Wherever a method is named below, the value is a machine-learned estimate of what it would give, not a calculation or measurement. Some random noise has been added.

Here the total vacancy-dopant binding energy for a complex of one vacancy and one Si and three Ga on adjoining lattice sites in germanium (Ge) (remark: all defects neutral) is given by estimated DFT-HSE06 as about 1.3 eV.
Next is a Ru–Br defect pair (Ru<sub>i</sub>–Br<sub>Si</sub>) in zinc-blende SiGe (ordered alloy), where estimated DFT-HSE06 puts the E<sub>bind</sub> (> 0 is attractive) for neutral pair from neutral constituents at about 1.8 eV.
In the case of the silver-hafnium pair (Ag_i–Hf_Ge) in Ge, the E_bind (neutral defects, energy cost of separating the pair) from estimated DFT-HSE06 is about 1.69 eV.
What does estimated DFT-HSE06 give for the pair binding energy (neutral pair from neutral constituents, isolated defects minus complex) of the Br_Ge-Liᵢ associate in zinc-blende Si₀.₅Ge₀.₅ (an ordered alloy)? about 0.83 eV.
Within estimated DFT-HSE06, the binding energy (positive if they attract) (between neutral defects) for Cd on Ge's site next to interstitial W in zinc-blende SiGe (F-43m, an ordered alloy) comes to 1.68 eV.
Result for B on Si's site next to Cl on Si's site in diamond cubic Si (Fd-3m), estimated DFT-HSE06 level, binding energy E<sub>b</sub> (neutral pair from neutral constituents, isolated defects minus complex): about 1.59 eV.
Evaluating the neutral-interstitial binding energy for the complex formed when a single Mo interstitial joins a dopant-vacancy complex of composition B2V in diamond-cubic Ge (Fd-3m) with estimated DFT-HSE06 gives 4.5 eV.
[estimated DFT-HSE06] The incremental interstitial binding energy for one Ta atom in an interstitial position bound to the dopant-decorated vacancy Bi2V in diamond-cubic germanium (remark: all defects neutral) is about 2.2 eV.
Here the binding energy (positive if they attract) (between neutral defects) for Co on Ge's site next to Ni on Si's site in zinc-blende SiGe (F-43m, an ordered alloy) is given by estimated DFT-HSE06 as 0.2 eV.
Going by estimated DFT-HSE06, the total cluster binding energy for a cluster of one B and one S substituted next to a vacancy in diamond-cubic Ge (Fd-3m) (remark: all defects neutral) should be 2.50 eV.
For a Cu–H defect pair (Cu(i)–H(Si)) in elemental silicon (Si), the binding energy for neutral defects (isolated defects minus complex) at the estimated DFT-HSE06 level of theory is about 3.1 eV.
The entry for a single Te3SiV defect in Ge records the estimated DFT-HSE06 total binding energy (fully separated minus clustered, neutral charge states throughout) as 6.9 eV.
The value we adopt for the estimated DFT-HSE06 overall cluster binding energy (all species neutral, positive when more stable than the fully separated parts) of a vacancy whose nearest neighbours include two B and one As in diamond cubic Si is 2.9 eV.
For one vanadium atom in an interstitial position added to a vacancy with one B on neighbouring lattice sites in diamond cubic elemental silicon (Fd-3m), we find the estimated DFT-HSE06 trapping energy (energy released when the neutral cluster binds one more neutral interstitial) to be 3.62 eV.
Entry for an interstitial O atom complexed with a substitutional Br impurity at the Si site in zincblende Si0.5Ge0.5 (an ordered alloy): estimated DFT-HSE06 pair binding energy for neutral defects (isolated defects minus complex) = 0.9 eV.
For a nearest-neighbor Cu_i–Ag_i pair in zinc blende SiGe (ordered alloy), the binding energy (positive if they attract) (between neutral defects) expected from estimated DFT-HSE06 is 0.00 eV.
